Surrogate-model predictions for materials that may not exist:

compound; space group; case; functional; remark; result
NbPu₂O₃; P4/mmm; (001) surface plane; an ML model of the study of adsorption in HSE06 (starting from r2SCAN's structures); -; ΔE_S* (HSE06) -2.3 eV
SnRb₂K₂Br₆; C2/m; -; ML-r2SCAN+rVV10; -; CBM effective mass 0.9 m₀
ZrK₄O₄; P-1; -; ML-HSE06; -; predicted band gap 4.4 eV
HfCdNa₂O₄; P-4m2; neutral missing oxygen atom, O-rich conditions; ML-r²SCAN; -; defect formation energy 4.4 eV
Sr₆CaZrLa₆O₁₈; R-3; neutral missing calcium atom, Ca-rich conditions; ML-r²SCAN; -; defect formation energy 9.1 eV
HgBaSb₂Te₅; Cmcm; (023) surface plane; ML-r²SCAN; -; specific surface energy 0.2 J/m²
amorphous Hf68Si32 oxynitride with 49% N; -; -; ML-r2SCAN with HSE06's shift; "a learned potential made the glass; this method failed a lab check"; predicted Tauc gap 3.6 eV
C₂H₄Br₂Pt; R3c; -; ML-r2SCAN+rVV10; -; effective mass of holes 3 m₀
Fe₃Be/amorphous ZrO₂ gate stack; -; -; ML-r²SCAN; "a learned potential made the glass; this method failed a lab check"; gate electrode EWF 4.1 eV
Ca4YCu9Ge6; C2/m; -; ML-r²SCAN; -; heat of formation -0.4 eV atom⁻¹
BaLa6In11Sn2; Cmmm; -; ML-HSE06; -; predicted band gap 0.0 eV
α-tantalum; -; dilute-limit Co incorporation; ML-r²SCAN; -; solution energy relative to the elemental solute 0.3 eV
Ga₅CoTi; P1; -; ML-r²SCAN; -; Drude plasma energy ħΩ_p 3.2 eV
glassy Si₀.₈₄Nb₀.₁₆O₂.₀₈; -; -; ML-r2SCAN with HSE06's shift; "a learned potential made the glass; this method failed a lab check"; predicted Tauc gap 5.1 eV
AlLa/amorphous Al₂O₃ gate stack; -; -; ML-r²SCAN; "a learned potential made the glass; this method failed a lab check"; gate electrode EWF 3.4 eV
AcNaSe₂; R-3m; neutral missing selenium atom, Se-rich conditions; ML-r²SCAN; -; defect formation energy 5.0 eV
Y2AsS; Pnma; (102) surface; ML-r2SCAN+rVV10; -; work function 3.1 eV
Zr₄N; P-3m1; -; ML-PBEsol + SOC; -; ρ(300 K) 75 micro-ohm cm
amorphous Ta96Hf4 oxide; -; -; ML-r2SCAN+rVV10; a learned potential made the glass; E-modulus 94 GPa
CaMgZn11Ag4Au5; I4/mmm; (001) surface; ML-r²SCAN; -; work function 3.8 eV
Sr(111)/WO₃(001) stack; -; -; ML-r2SCAN+rVV10 with HSE06 band edges; -; n-type SBH 0.0 eV
U₃PbK₂O₁₂; R-3m; -; ML-r²SCAN; -; effective mass of holes 2.5 m₀
Fr4AsH; C2; -; ML-DD-r2SCANH with spin-orbit coupling; -; predicted band gap 1.2 eV
ordered CdTe₀.₇₅S₀.₂₅; R3m; sulfur self-interstitial, growth conditions most conducive to defect formation; ML-r2SCAN+rVV10 with HSE06 band edges; further charges may be stable; defect formation energy with EF halfway between the VBM and CBM 1.4 eV
ordered Hg₀.₇₅Zn₀.₂₅S; P-43m; europium at the zinc position; ML-HSE06; further charges may be stable; (0/+1) donor level above the valence band 0.5 eV
ZrLa₈Sr₂Si₅O₂₆; P1; (-111) surface plane; ML-GGA-PBEsol; -; specific surface energy 1.0 J/m²
ScAu5; P-62m; (10-11) surface; ML-r²SCAN; -; work function 4.8 eV
B₂AsP; P-4m2; (112) surface plane; ML-RPBE; -; C adsorption energy (RPBE) 3.3 eV
hexagonal TaGe₂(0001) contact on cubic K₂O(111); -; -; ML-r2SCAN+rVV10 with HSE06 band edges; this method failed a lab check; n-type SBH 2.3 eV
glassy Co₀.₃₇Ni₀.₁₆B₀.₄₇; -; -; ML-r²SCAN; "a learned potential made the glass; the modulus is about 15% above a fully relaxed glass's"; E-modulus 211 GPa
Zn₂Pd₃Sc; P-3m1; -; ML-r²SCAN; -; Drude plasma energy ħΩ_p 5.1 eV
Th₂CAs; I-42d; thorium–carbon anti-site defect pair, charge: 0; ML-r²SCAN; -; formation energy of a close antisite pair 7.6 eV